Estimated by a model fitted to DFT

When rutile-structured RuO<sub>2</sub> (101) with a Pt<sub>3</sub>Sn (111) overlayer is calculated with ML-predicted r²SCAN+rVV10 (remark: this method has passed no lab check, and failed one on pairs that react), the W<sub>sep</sub> is 1.73 J m-2.

We ran ML-predicted r²SCAN+rVV10 on a Li<sub>3</sub>P (0001) (P6<sub>3</sub>/mmc)/TlInTe<sub>2</sub> (100) (I4/mcm) junction and found that its W<sub>sep</sub> is 0.33 J m-2.

When a CsHgF<sub>3</sub> (100) (Pm-3m)/CdSe (11-20) (P6<sub>3</sub>mc) junction is calculated with ML-predicted r²SCAN+rVV10, the W<sub>sep</sub> is 0.97 J m-2.

We ran ML-predicted r²SCAN+rVV10 on a W (110) (Im-3m)/Bi<sub>2</sub>S<sub>3</sub> (100) (Pnma) junction (remark: this method failed a lab check: work of separation) and found that its W<sub>sep</sub> is 2.29 J m-2.

When P63/mmc BaAgP(0001) on Fm-3m Na2Te(111) is calculated with ML-predicted r²SCAN+rVV10, the W<sub>sep</sub> is 0.93 J m-2.

When Fd-3m MgIn2S4(100) on P63mc GaN(11-20) is calculated with ML-predicted r²SCAN+rVV10, the W<sub>sep</sub> is 0.89 J m-2.

We ran ML-predicted r²SCAN+rVV10 on I4/mcm Nb5Si3(100) on Pm-3m YAg(110) and found that its W<sub>sep</sub> is 2.77 J m-2.

We ran ML-predicted r²SCAN+rVV10 on a WSi<sub>2</sub> (101) (I4/mmm)/In (101) (I4/mmm) junction and found that its W<sub>sep</sub> is 1.64 J m-2.

When I4/mmm TiH2(101) on P63/m LaBr3(11-20) is calculated with ML-predicted r²SCAN+rVV10 (remark: this method failed a lab check: work of separation), the W<sub>sep</sub> is 0.34 J m-2.

We ran ML-predicted r²SCAN+rVV10 on a BaMoO<sub>3</sub> (100) (Pm-3m)/YGe (111) (Cmcm) junction and found that its W<sub>sep</sub> is 1.99 J m-2.

When a CeO<sub>2</sub> (111) (Fm-3m)/K<sub>2</sub>Te (111) (Fm-3m) junction is calculated with ML-predicted r²SCAN+rVV10, the W<sub>sep</sub> is 0.28 J m-2.

When a ZrN (100) (Fm-3m)/Hf<sub>3</sub>AlN (001) (Cmcm) junction is calculated with ML-predicted r²SCAN+rVV10, the W<sub>sep</sub> is 2.57 J m-2.

When a Re (10-10) (P6<sub>3</sub>/mmc)/MgSb<sub>2</sub>O<sub>6</sub> (100) (P4<sub>2</sub>/mnm) junction is calculated with ML-predicted r²SCAN+rVV10 (remark: this method failed a lab check: work of separation), the W<sub>sep</sub> is 3.08 J m-2.

We ran ML-predicted r²SCAN+rVV10 on a LaZn (110) (Pm-3m)/ZrSe<sub>3</sub> (001) (P2<sub>1</sub>/m) junction (remark: this method failed a lab check: work of separation) and found that its W<sub>sep</sub> is 2.03 J m-2.

When Fm-3m LaS(100) on Fm-3m PbTe(100) is calculated with ML-predicted r²SCAN+rVV10 (remark: this method failed a lab check: work of separation), the W<sub>sep</sub> is 0.83 J m-2.

When a PrMg<sub>2</sub> (111) (Fd-3m)/NbN (100) (Fm-3m) junction is calculated with ML-predicted r²SCAN+rVV10, the W<sub>sep</sub> is 2.13 J m-2.

We ran ML-predicted r²SCAN+rVV10 on a CuAlS<sub>2</sub> (110) (I-42d)/HoNiSb (110) (F-43m) junction and found that its W<sub>sep</sub> is 1.2 J m-2.

We ran ML-predicted r²SCAN+rVV10 on KSmS2(0001) (R-3m) on top of K2PtCl6(100) (Fm-3m) and found that its W<sub>sep</sub> is 0.58 J m-2.

We ran ML-predicted r²SCAN+rVV10 on an Au (111) (Fm-3m)/ThGe (100) (Fm-3m) junction and found that its W<sub>sep</sub> is 2.28 J m-2.

We ran ML-predicted r²SCAN+rVV10 on Pnma NiSi(001) on P63/mcm Ta5N6(10-10) and found that its W<sub>sep</sub> is 3.29 J m-2.

When a KSmS<sub>2</sub> (0001) (R-3m)/CdS (0001)A (P6<sub>3</sub>mc) junction is calculated with ML-predicted r²SCAN+rVV10, the W<sub>sep</sub> is 0.39 J m-2.

We ran ML-predicted r²SCAN+rVV10 on an AuSn<sub>4</sub> (001) (Ccce)/CoPt (001) (P4/mmm) junction and found that its W<sub>sep</sub> is 3 J m-2.

We ran ML-predicted r²SCAN+rVV10 on a PtGe (001) (Pnma)/Sr<sub>2</sub>NI (11-20) (R-3m) junction (remark: this method failed a lab check: work of separation) and found that its W<sub>sep</sub> is 1.38 J m-2.

We ran ML-predicted r²SCAN+rVV10 on a Ru (10-10) (P6<sub>3</sub>/mmc)/NiSb (10-10) (P6<sub>3</sub>/mmc) junction and found that its W<sub>sep</sub> is 2.75 J m-2.

When Fddd TiSi2(001) on Pmmn Cu3Sn(100) is calculated with ML-predicted r²SCAN+rVV10, the W<sub>sep</sub> is 2.56 J m-2.

We ran ML-predicted r²SCAN+rVV10 on P6/mmm TaB2(10-12) on Imma SiB3(100) (remark: this method failed a lab check: work of separation) and found that its W<sub>sep</sub> is 3.92 J m-2.

When Fm-3m PaAs(100) on Fm-3m Cu(110) is calculated with ML-predicted r²SCAN+rVV10, the W<sub>sep</sub> is 2.19 J m-2.

We ran ML-predicted r²SCAN+rVV10 on Pm-3m LiTl(100) on P-62m Pt2Ge(10-10) and found that its W<sub>sep</sub> is 2.27 J m-2.

When a PdGa (100) (P2<sub>1</sub>3)/Hf (10-11) (P6<sub>3</sub>/mmc) junction is calculated with ML-predicted r²SCAN+rVV10, the W<sub>sep</sub> is 3.34 J m-2.

We ran ML-predicted r²SCAN+rVV10 on a Nb (110) (Im-3m)/RbLuSe<sub>2</sub> (10-14) (R-3m) junction (remark: this method failed a lab check: work of separation) and found that its W<sub>sep</sub> is 1.05 J m-2.

We ran ML-predicted r²SCAN+rVV10 on a Cu<sub>6</sub>Sn<sub>5</sub> (100) (C2/c)/Pt (111) (Fm-3m) junction and found that its W<sub>sep</sub> is 3.28 J m-2.

When a NaCl (100) (Fm-3m)/Ba<sub>2</sub>In<sub>2</sub>O<sub>5</sub> (100) (Ima2) junction is calculated with ML-predicted r²SCAN+rVV10, the W<sub>sep</sub> is 0.41 J m-2.